Surrogate-model predictions

4H-silicon carbide [P6_3mc, #186], Cr interstitial complexed with a Mg-for-Si substitution; estimated hybrid DFT (HSE06) (remark: shallow levels aren't counted); (0/+) donor level above the valence band 0.55 eV
c-boron nitride, Mg-for-B substitution complexed with a F-for-N substitution; surrogate hybrid DFT (HSE06) (remark: shallow levels aren't counted); acceptor ionization energy (-/0) 4.52 eV
cubic yttria, S-for-O substitution complexed with a C-for-Y substitution; ML-predicted hybrid DFT (HSE06) (remark: shallow levels aren't counted); (+/3+) transition level above the valence band 1.75 eV
polar orthorhombic hafnia [Pca2_1, #29], W-for-Hf substitution complexed with a Sc-for-Hf substitution; ML-estimated hybrid DFT (HSE06) (remark: shallow levels aren't counted); acceptor ionization energy (-/0) 3.67 eV
wurtzite BeO [P63mc], Cd on Be's site next to interstitial Be; ML-predicted hybrid DFT (HSE06) (remark: shallow levels aren't counted); (2-/0) transition level above the valence band 8.11 eV
zinc blende indium phosphide, N interstitial complexed with a F-for-P substitution; ML-estimated hybrid DFT (HSE06) (remark: shallow levels aren't counted); (0/+) donor level above the valence band 1.32 eV
cubic indium(III) oxide, Cl-for-O substitution complexed with a Be-for-In substitution; ML-predicted hybrid DFT (HSE06) (remark: shallow levels aren't counted); (0/+) donor level above the valence band 0.66 eV
cubic zinc sulphide, Ti-for-Zn substitution complexed with a Fe-for-Zn substitution; ML-hybrid DFT (HSE06) (remark: shallow levels aren't counted); acceptor ionization energy (-/0) 3.28 eV
HfZrO4 [Pc], Be on Hf's site next to Se on O's site, an ordered alloy; ML-estimated hybrid DFT (HSE06) (remark: shallow levels aren't counted); (0/2+) transition level above the valence band 2.11 eV
silicon-I, vanadium interstitial complexed with the Fe interstitial; ML-predicted hybrid DFT (HSE06) (remark: shallow levels aren't counted); (0/+) donor level above the valence band 0.89 eV
beta-silicon nitride, Te-for-N substitution complexed with antisite Si on the N sublattice; ML-estimated hybrid DFT (HSE06) (remark: shallow levels aren't counted); (2+/3+) triple donor level above the valence band 0.06 eV
CuAu-I ordered In0.5Ga0.5As [P-4m2, #115], vacant In site complexed with a B-for-In substitution, chemically ordered alloy; ML-predicted hybrid DFT (HSE06) (remark: shallow levels aren't counted); acceptor ionization energy (-/0) 0.09 eV
alpha-quartz silica, N interstitial complexed with the Li interstitial; ML-hybrid DFT (HSE06) (remark: shallow levels aren't counted); (0/+) donor level above the valence band 2.41 eV
wurtzite gallium nitride [P6_3mc, #186], antisite N on the Ga sublattice complexed with a Mn-for-Ga substitution; estimated hybrid DFT (HSE06) (remark: shallow levels aren't counted); (0/+) donor level above the valence band 1.26 eV
ceria (cerium dioxide), Ge-for-Ce substitution complexed with a Be-for-Ce substitution; ML-predicted hybrid DFT (HSE06) (remark: shallow levels aren't counted); (2-/0) transition level above the valence band 1.41 eV
α-calcium fluoride, Hf-for-Ca substitution complexed with a Cd-for-Ca substitution; ML-estimated hybrid DFT (HSE06) (remark: shallow levels aren't counted); (2-/-) double acceptor level above the valence band 8.83 eV
InGaZnO4 [P2/m], Ti on Zn's site next to interstitial Cr, an ordered alloy; ML-estimated hybrid DFT (HSE06) (remark: shallow levels aren't counted); (4+/5+) transition level above the valence band 0.8 eV